Estimates, from a fitted model

Columns: ML-estimated highest phonon frequency ω_max [cm-1]; ML-estimated bulk modulus [GPa]; ML-estimated shear modulus [GPa]; ML-estimated heat of formation [eV per atom]
Sn2Er2S7 357 68 33.2 -1.34
CrFeAs0.3Sb0.7 313 111 61 -0.14
Cu3Zr4SrO12 737 186 94 -2.86
SnGeTe3 251 28.3 12.0 -0.19
cubic Re2Co2O7 (space group Fd-3m) 726 218 85 -1.54
HgFeN4O6F5 1436 20.5 9.7 -0.82
cubic In5Pr3O12 (space group Ia-3d) 657 152 62 -2.61
CrTe2Cl 280 31.6 16.7 -0.60
Sb4Os 223 101 57 -0.10
CoWS4 452 44.2 30.8 -0.56
K2PdSi2 621 28.1 14.1 -0.28
PbS2O5 1100 28.9 17.1 -1.34
W2Rb3Br9 233 14.9 7.6 -1.27
YbKO2 506 90 49.0 -3.01
SrSnTi3O9 837 131 60 -3.05
ReNa2O6 974 31.4 16.6 -1.43
V4Dy2SeO14 984 86 34.7 -2.65